Compound; Space group; Functional; Remark; Result
Cs3Na2PuBr9; P-3m1; ML-r2SCAN+rVV10; -; me* 14 mₑ
MgSe/In₀.₉₃₇₅Al₀.₀₆₂₅As₀.₆₈₇₅P₀.₃₁₂₅ heterojunction, coherently strained to (110)-oriented CdSe₀.₇₅Te₀.₂₅; -; ML-HSE06+SOC; this method failed a lab check; band offset VBM(MgSe) − VBM(In₀.₉₃₇₅Al₀.₀₆₂₅As₀.₆₈₇₅P₀.₃₁₂₅) -1.6 eV
Sr2Ga2SiO7; P21; ML-DFT-r2SCAN; -; high-frequency dielectric constant 3.0
amorphous Al53Ti34Ni13 oxide; -; ML-r2SCAN+rVV10; a learned potential made the glass; formation energy -3.1 eV/atom